Surrogate-model predictions

{"formula": "cubic Rh (100) with an orthorhombic FeB (210) overlayer", "xc": "estimated r2SCAN+rVV10", "work per unit area to separate the interface into two free surfaces [J/m²]": 4.6}
{"formula": "cubic NaCl (100) with a cubic Fe₃Al (110) overlayer", "xc": "estimated r2SCAN+rVV10", "remark": "this method failed a lab check: work of separation", "work per unit area to separate the interface into two free surfaces [J/m²]": 0.5}
{"formula": "rhombohedral SrZrN₂ (101̄4) with a tetragonal IrO₂ (100) overlayer", "xc": "estimated r2SCAN+rVV10", "remark": "this method failed a lab check: work of separation", "work per unit area to separate the interface into two free surfaces [J/m²]": 1.8}
{"formula": "TiO₂ (100) (P4₂/mnm) with a cubic Cu (100) overlayer", "xc": "estimated r2SCAN+rVV10", "remark": "this method failed a lab check: work of separation", "work per unit area to separate the interface into two free surfaces [J/m²]": 1}
{"formula": "cubic Nb (110) with a cubic LuRh₂ (110) overlayer", "xc": "estimated r2SCAN+rVV10", "work per unit area to separate the interface into two free surfaces [J/m²]": 4.6}
{"formula": "Pm-3m Ti3InN(100) on Fm-3m NdS(100)", "xc": "estimated r2SCAN+rVV10", "work per unit area to separate the interface into two free surfaces [J/m²]": 2.1}
{"formula": "Fd-3m ZnGa2O4(100) on Fm-3m KH(100)", "xc": "estimated r2SCAN+rVV10", "work per unit area to separate the interface into two free surfaces [J/m²]": 1.3}
{"formula": "cubic Nb₃Au (110) with an orthorhombic Cu₃Al (100) overlayer", "xc": "estimated r2SCAN+rVV10", "work per unit area to separate the interface into two free surfaces [J/m²]": 3.8}
{"formula": "Fddd RuGa2(001) on P63/mmc MoTe2(0001)", "xc": "estimated r2SCAN+rVV10", "work per unit area to separate the interface into two free surfaces [J/m²]": 0.8}
{"formula": "P4/mmm TiAl(101) on Pnma LaBO3(011)", "xc": "estimated r2SCAN+rVV10", "remark": "this method failed a lab check: work of separation", "work per unit area to separate the interface into two free surfaces [J/m²]": 1}
{"formula": "cubic TiRu (110) with a tetragonal Ni₃P (100) overlayer", "xc": "estimated r2SCAN+rVV10", "work per unit area to separate the interface into two free surfaces [J/m²]": 4.5}
{"formula": "cubic YMg (100) with a cubic ThGe (100) overlayer", "xc": "estimated r2SCAN+rVV10", "work per unit area to separate the interface into two free surfaces [J/m²]": 2}
{"formula": "trigonal Ta₂C (0001) with a cubic LuIr₂ (100) overlayer", "xc": "estimated r2SCAN+rVV10", "work per unit area to separate the interface into two free surfaces [J/m²]": 5.1}
{"formula": "hexagonal Sc₂O₂S (0001) with a rhombohedral Bi₂Se₃ (0001) overlayer", "xc": "estimated r2SCAN+rVV10", "work per unit area to separate the interface into two free surfaces [J/m²]": 0.3}
{"formula": "Pm-3m TiRu(111) on P63/mmc Tb(10-11)", "xc": "estimated r2SCAN+rVV10", "work per unit area to separate the interface into two free surfaces [J/m²]": 3.9}
{"formula": "hexagonal LaGa₂ (101̄1) with a cubic Mo₃Si (111) overlayer", "xc": "estimated r2SCAN+rVV10", "work per unit area to separate the interface into two free surfaces [J/m²]": 2.9}
{"formula": "orthorhombic Mo₂C (111) with a trigonal Ti₂O (101̄0) overlayer", "xc": "estimated r2SCAN+rVV10", "work per unit area to separate the interface into two free surfaces [J/m²]": 5}
{"formula": "tetragonal Ga₂Te₅ (100) with a cubic Nb (110) overlayer", "xc": "estimated r2SCAN+rVV10", "remark": "this method failed a lab check: work of separation", "work per unit area to separate the interface into two free surfaces [J/m²]": 2.3}
{"formula": "tetragonal TiH₂ (101) with a cubic Ti₂C (111) overlayer", "xc": "estimated r2SCAN+rVV10", "work per unit area to separate the interface into two free surfaces [J/m²]": 3.9}
{"formula": "cubic Na (111) with a hexagonal Ti₃AlC₂ (0001) overlayer", "xc": "estimated r2SCAN+rVV10", "work per unit area to separate the interface into two free surfaces [J/m²]": 1.2}
{"formula": "tetragonal LaSF (001) with a cubic HfRu (100) overlayer", "xc": "estimated r2SCAN+rVV10", "remark": "this method failed a lab check: work of separation", "work per unit area to separate the interface into two free surfaces [J/m²]": 2.1}
{"formula": "cubic CoAl (110) with a cubic Mo₃Ga (111) overlayer", "xc": "estimated r2SCAN+rVV10", "work per unit area to separate the interface into two free surfaces [J/m²]": 3.9}
{"formula": "cubic Nb (110) with a tetragonal CuAl₂ (211) overlayer", "xc": "estimated r2SCAN+rVV10", "work per unit area to separate the interface into two free surfaces [J/m²]": 3.7}
{"formula": "tetragonal MgF₂ (100) with a cubic Nb₃Pt (110) overlayer", "xc": "estimated r2SCAN+rVV10", "remark": "this method failed a lab check: work of separation", "work per unit area to separate the interface into two free surfaces [J/m²]": 0.7}